{"formula": "MoSi2N4 monolayer on a ruthenium(0001) electrode", "xc": "ML-r²SCAN+rVV10 with HSE06 band edges", "remark": "this method failed a lab check", "n-SBH [eV]": 0.35}
{"formula": "monolayer MoS2 on Fe(100)", "xc": "ML-r²SCAN+rVV10 with HSE06 band edges", "remark": "this method failed a lab check", "n-SBH [eV]": 0.55}
{"formula": "monolayer α-In2Se3 (tetrahedral In down) on Pb(111)", "xc": "ML-r²SCAN+rVV10 with HSE06 band edges", "remark": "this method failed a lab check", "n-SBH [eV]": 0.12}
{"formula": "monolayer WSSe (S side down) on TaC(100)", "xc": "ML-r²SCAN+rVV10 with HSE06 band edges", "remark": "this method failed a lab check", "n-SBH [eV]": 0.19}
{"formula": "monolayer α-In2Se3 (octahedral In down) on TiS2", "xc": "ML-r²SCAN+rVV10 with HSE06 band edges", "remark": "this method failed a lab check", "n-SBH [eV]": 0.47}
{"formula": "monolayer SnS on PdTe2", "xc": "ML-r²SCAN+rVV10 with HSE06 band edges", "remark": "this method failed a lab check", "n-SBH [eV]": 1.31}
{"formula": "titanium trisulfide monolayer on a lead(100) electrode", "xc": "ML-r²SCAN+rVV10 with HSE06 band edges", "remark": "this method failed a lab check", "n-SBH [eV]": 0.20}
{"formula": "MoSSe monolayer (Se side down) on a titanium nitride (100) electrode", "xc": "ML-r²SCAN+rVV10 with HSE06 band edges", "remark": "this method failed a lab check", "n-SBH [eV]": 0.26}